These calculated values have been blurred a little, so none is exact

## baddeleyite-type HfO2, Sn on the Hf site paired with Sr substituting for Hf
approximate HSE06 results
remark: the host may rearrange around Sn_Hf–Sr_Hf(0)
0/-2 thermodynamic level below the CBM: 4.37 eV